Estimates for ideal, clean interfaces

{"formula": "Cd(101̄0)/LaAsTe(001)", "xc": "estimated r2SCAN+rVV10", "remark": "this method failed a lab check: work of separation", "interface separation energy [J/m2]": 0.83}
{"formula": "V₂AlC(0001)/SrCl₂(111)", "xc": "estimated r2SCAN+rVV10", "remark": "this method failed a lab check: work of separation", "interface separation energy [J/m2]": 0.88}
{"formula": "P63/mmc Mg(0001) on P63/m Si3N4(10-10)", "xc": "estimated r2SCAN+rVV10", "remark": "this method failed a lab check: work of separation", "interface separation energy [J/m2]": 2.35}
{"formula": "Fm-3m Ca(110) on I4/mmm TiAl3(001)", "xc": "estimated r2SCAN+rVV10", "interface separation energy [J/m2]": 1.69}